Approximate values: calculated results with some random noise added.

Density functional theory with approximate r2SCAN+rVV10 with HSE06 band edges puts the conduction band offset (Mo$_{0.25}$W$_{0.75}$Te$_{2}$ relative to ZrS$_{2}$) for W$_{0.75}$Mo$_{0.25}$Te$_{2}$/ZrS$_{2}$ bilayer (remark: unreliable, as it has next to no gap) at about 0.84 eV.
[approximate r2SCAN+rVV10 with HSE06 band edges] The conduction band offset (ZrNI relative to In$_{2}$Se$_{3}$-up) for ZrNI on In2Se3-up (remark: unreliable, as it has next to no gap) is 0.18 eV.
Using approximate r2SCAN+rVV10 with HSE06 band edges, we find that the conduction band offset (WTeS relative to MoS$_{2}$) for WTeS/MoS$_{2}$ bilayer is about -0.2 eV.
Within the approximate r2SCAN+rVV10 with HSE06 band edges approximation, the conduction band offset (SnS relative to MoTeSe) for SnS on MoTeSe takes the value about 0.83 eV.
